| formula | symmetry | theory | estimated band gap [eV] |
|---|---|---|---|
| germanium diarsenide (GeAs$_2$) | Pnma | ML-r2SCAN+rVV10 | 0.77 |